Machine-learning estimates, not calculations

ML-estimated DFT-r2SCAN gives zirconium interstitial migration in anatase O2Ti (q = +2) a migration barrier of 1.34 eV.
ML-DFT-r2SCAN gives zinc interstitial migration in tetragonal O2Zr (q = +2) a migration barrier of 1.68 eV.
surrogate DFT-HSE06 predicts that diffusion of aluminum-site nickel via aluminum vacancies in θ-Al2O3 (q = -2) has a migration barrier of 2.76 eV.
ML-estimated DFT-r2SCAN predicts that diffusion of oxygen-site bromine via oxygen vacancies in rock-salt MgO (q = +1) has a migration barrier of 4.55 eV.
surrogate DFT-HSE06 predicts that chromium interstitial migration in 3C-CSi (q = +2) has a migration barrier of 3.39 eV.
surrogate DFT-r2SCAN gives fluorine interstitial migration in zinc-blende CdTe (q = -1) a migration barrier of 0.91 eV.
ML-DFT-HSE06 gives carbon interstitial migration in bixbyite O3Sc2 (q = 0) a migration barrier of 2.34 eV.
ML-estimated DFT-HSE06 gives copper interstitial migration in rhombohedral AlLaO3 (q = 0) a migration barrier of 1.18 eV.
ML-DFT-r2SCAN predicts that diffusion of nitrogen-site gallium via nitrogen vacancies in orthorhombic N2OSi2 (q = -1) has a migration barrier of 4.2 eV.
ML-DFT-r2SCAN predicts that nickel interstitial migration in zircon-type O4SiZr (q = +1) has a migration barrier of 0.4 eV.